Machine-learning estimates for real and hypothetical materials (not calculations).

intermetallic AgMo₁₀Pd(0 1 0) (space group Pmc2₁, no. 26) / ML-DFT-r2SCAN / vacuum work function 4.35 eV